Surrogate-model predictions

[ML-estimated r²SCAN+rVV10] Fm-3m ScB12(100) on Pm-3m TbMg(110): work of separation = 3.1 J/m²
[ML-estimated r²SCAN+rVV10] hexagonal Tb (0001) on a cubic Co2MnGa (111) substrate: work of separation = 4.2 J/m²
[ML-estimated r²SCAN+rVV10] tetragonal ZrSiS (001) on an orthorhombic BaGeO3 (001) substrate (remark: this method failed a lab check: work of separation): work of separation = 0.5 J/m²
[ML-estimated r²SCAN+rVV10] hexagonal AlB2 (0001) on a hexagonal LaZn5 (0001) substrate: work of separation = 2.7 J/m²
[ML-estimated r²SCAN+rVV10] orthorhombic BaPd (010) on a tetragonal MnGa (001) substrate: work of separation = 1.6 J/m²
[ML-estimated r²SCAN+rVV10] I41/amd Sn(100) on I-4 Zr3Te(110): work of separation = 3 J/m²
[ML-estimated r²SCAN+rVV10] Im-3m Fe(110) on Pnnm FeAs2(010) (remark: this method failed a lab check: work of separation): work of separation = 2.7 J/m²
[ML-estimated r²SCAN+rVV10] body-centered tetragonal In (001) on a 4H-CdBr2 (0001) substrate (remark: this method failed a lab check: work of separation): work of separation = 0.2 J/m²
[ML-estimated r²SCAN+rVV10] fcc Rh (110) on a η′-Cu6Sn5 (001) substrate: work of separation = 3.8 J/m²
[ML-estimated r²SCAN+rVV10] P21/m ZrTe3(001) on C2/m NbAs2(20-1): work of separation = 0.5 J/m²
[ML-estimated r²SCAN+rVV10] cubic Ir (111) on an orthorhombic YSi (010) substrate: work of separation = 3.6 J/m²
[ML-estimated r²SCAN+rVV10] Hf (0001) bonded to SrMoO4 (112) (remark: this method failed a lab check: a work of adhesion's change between two substrates): work of separation = 2.4 J/m²
[ML-estimated r²SCAN+rVV10] tetragonal Nb3Si2 (110) on a cubic LaSn3 (110) substrate: work of separation = 3 J/m²
[ML-estimated r²SCAN+rVV10] hexagonal NbN (10-10) on an orthorhombic Cu2GeTe3 (010) substrate: work of separation = 0.5 J/m²
[ML-estimated r²SCAN+rVV10] C49 ZrSi2 (021) on a hcp Tl (10-10) substrate: work of separation = 1.1 J/m²
[ML-estimated r²SCAN+rVV10] P6/mmm ThNi2(0001) on P63mc CdS(0001)A (remark: this method failed a lab check: work of separation): work of separation = 2.1 J/m²
[ML-estimated r²SCAN+rVV10] Pb(111) on HfGeO4(001) (scheelite structure) (remark: this method failed a lab check: a work of adhesion's change between two substrates): work of separation = 0.5 J/m²
[ML-estimated r²SCAN+rVV10] D03 LaMg3 (111) on an orthorhombic CaCl2 (110) substrate (remark: this method failed a lab check: work of separation): work of separation = 0.6 J/m²
[ML-estimated r²SCAN+rVV10] cubic CoGa (111) on a cubic MgPd (111) substrate: work of separation = 3.1 J/m²
[ML-estimated r²SCAN+rVV10] orthorhombic CrB (111) on a tetragonal Cu2HgGeS4 (110) substrate (remark: this method failed a lab check: work of separation): work of separation = 1.8 J/m²
[ML-estimated r²SCAN+rVV10] Pbam Y4C5(010) on Pm-3m Cu3Au(110): work of separation = 2.5 J/m²
[ML-estimated r²SCAN+rVV10] tetragonal BaHfN2 (001) on a hexagonal SrIn2P2 (0001) substrate: work of separation = 0.7 J/m²
[ML-estimated r²SCAN+rVV10] P-3m1 Zr5Te6(10-11) on P42/ncm AuBr(001) (remark: this method failed a lab check: work of separation): work of separation = 0.3 J/m²
[ML-estimated r²SCAN+rVV10] cubic NbC (100) on a η′-Cu6Sn5 (110) substrate: work of separation = 1.6 J/m²
[ML-estimated r²SCAN+rVV10] perovskite Ti3AlC (100) on a rhombohedral NaHF2 (01-12) substrate (remark: this method failed a lab check: work of separation): work of separation = 0.7 J/m²
[ML-estimated r²SCAN+rVV10] La (001) bonded to Ni2Si (100) (remark: this method has passed no lab check, and failed one on pairs that react): work of separation = 3.2 J/m²
[ML-estimated r²SCAN+rVV10] hexagonal Hf2S (0001) on a cubic HoTe (100) substrate: work of separation = 2.1 J/m²
[ML-estimated r²SCAN+rVV10] I4/mmm NbGa3(112) on Pna21 ZnGeN2(010) (remark: this method failed a lab check: work of separation): work of separation = 2.2 J/m²
[ML-estimated r²SCAN+rVV10] cubic Fe4N (111) on a C15 PrMg2 (111) substrate: work of separation = 2.8 J/m²
[ML-estimated r²SCAN+rVV10] Fm-3m Pd(111) on P63/mmc Ti3AlC2(0001): work of separation = 5.6 J/m²
[ML-estimated r²SCAN+rVV10] cubic LaSb (100) on a cubic Rb2TeCl6 (100) substrate (remark: this method failed a lab check: work of separation): work of separation = 0.2 J/m²
[ML-estimated r²SCAN+rVV10] Pnma MoGe2(001) on P-3m1 CaMg2Bi2(0001) (remark: this method failed a lab check: work of separation): work of separation = 1.5 J/m²